Ge24S41Se11Si24 glass by ML-r2SCAN+D3 (remark: a learned potential made the glass) -> formation energy per atom -0.31 eV per atom
Sc0.7Si0.25Ti0.05O1.65 glass by ML-DFT (r2SCAN) (remark: a learned potential made the glass) -> formation energy per atom -3.41 eV per atom